ML-r2SCAN gives MnNi7 (space group Fm-3m) (remark: without LO-TO splitting) an ω$_{max}$(Γ) of 300 cm⁻¹. ML-r2SCAN predicts that orthorhombic yttrium orthosilicate (space group Cmc2$_1$) (remark: without LO-TO splitting) has an ω$_{max}$(Γ) of 998 cm⁻¹. ML-r2SCAN predicts that rhombohedral ordered Hg$_{0.2}$Cd$_{0.8}$O (space group R$\bar{3}$m) (remark: without LO-TO splitting) has an ω$_{max}$(Γ) of 509 cm⁻¹. ML-r2SCAN+rVV10 predicts that trigonal GaAsHBr (space group P3m1) (remark: without LO-TO splitting) has an ω$_{max}$(Γ) of 1962 cm⁻¹. ML-r2SCAN+rVV10 gives Sc2GeTe2S2 (space group P21/m) (remark: without LO-TO splitting) an ω$_{max}$(Γ) of 330 cm⁻¹. ML-r2SCAN gives monoclinic Na$_2$Cu$_2$ZrTe$_4$ (space group C2/m) (remark: without LO-TO splitting) an ω$_{max}$(Γ) of 208 cm⁻¹. ML-r2SCAN gives monoclinic Cd$_2$Te$_2$O$_7$ (space group Cm) (remark: without LO-TO splitting) an ω$_{max}$(Γ) of 782 cm⁻¹. ML-r2SCAN gives ZnGeF6 (space group P-1) (remark: without LO-TO splitting) an ω$_{max}$(Γ) of 661 cm⁻¹. ML-r2SCANh predicts that hexagonal ScNb$_3$O$_6$ (space group P$\bar{6}$2m) (remark: without LO-TO splitting) has an ω$_{max}$(Γ) of 713 cm⁻¹. ML-r2SCAN+U gives Cs2Mn(SO4)2 (space group P21/c) (remark: without LO-TO splitting) an ω$_{max}$(Γ) of 1200 cm⁻¹. ML-r2SCAN gives K2BaVOsO6 (space group P1) (remark: without LO-TO splitting) an ω$_{max}$(Γ) of 835 cm⁻¹. ML-r2SCAN+rVV10 predicts that BaVO3Cl (space group Pnma) (remark: without LO-TO splitting) has an ω$_{max}$(Γ) of 978 cm⁻¹. ML-r2SCAN+rVV10 predicts that rhombohedral ordered InAs$_{0.875}$Sb$_{0.125}$ (space group R3m) (remark: without LO-TO splitting) has an ω$_{max}$(Γ) of 226 cm⁻¹. ML-r2SCAN predicts that monoclinic AgLiPtO$_4$ (space group Cm) (remark: without LO-TO splitting) has an ω$_{max}$(Γ) of 635 cm⁻¹. ML-r2SCAN predicts that triclinic LuYInSbO$_7$ (space group P$\bar{1}$) (remark: without LO-TO splitting) has an ω$_{max}$(Γ) of 722 cm⁻¹. ML-r2SCAN gives KHg2O2I (space group P6222) (remark: without LO-TO splitting) an ω$_{max}$(Γ) of 621 cm⁻¹.